Machine-learning estimates, not calculations

Ge in Fd-3m, Lu_Ge–V_Ge pair in charge state -2, diamond-cubic by ML-estimated r2SCAN -> migration energy 1.76 eV
ZrO2 in P42/nmc, magnesium hopping via vacancies, tetragonal, on Zr's site, paired with a vacancy of Zr, charge -6 by surrogate HSE06 -> migration energy 2.64 eV
quartz-type GeO2, +1 state of mobile interstitial P by ML-predicted HSE06 -> rate-limiting migration barrier 1.37 eV
SiC in F-43m, vacancy-mediated S diffusion, 3C, on C's site, paired with a vacancy of C, charge +2 by ML-predicted HSE06 -> migration barrier 5.35 eV
ZnO in P63mc, B interstitial, q = -1, wurtzite by estimated r2SCAN -> migration energy 1.32 eV